Learned estimates of DFT results for real and hypothetical materials:

When Sm6Al3Cd2CuS16 (space group R32) (at 300 K) is calculated with ML-r2SCAN meta-GGA, the isotopically pure lattice thermal conductivity is 0.76 W/(m K).
We ran ML-r2SCAN, from the Fermi surface on hexagonal GeSrZn (space group P63/mmc) and found that its mean plasma frequency is 1.41 eV.